Task: estimate the ML-r2SCAN+rVV10 result for the interface between RuAl (110) and Hf-ended orthorhombic perovskite-type SrHfO$_3$ (101).
Answer: interface spacing 2.0 Å